Approximate values from a learned model for real and hypothetical materials:

yttrium disilicate (110) (thortveitite type) with a Cu3Au(111) overlayer by ML-r2SCAN+rVV10 with HSE06 band edges -> Schottky barrier to the conduction band 2.74 eV
YLF(101) (scheelite type) with a titanium nitride (001) overlayer by ML-r2SCAN+rVV10 with HSE06 band edges -> Schottky barrier to the conduction band 2.59 eV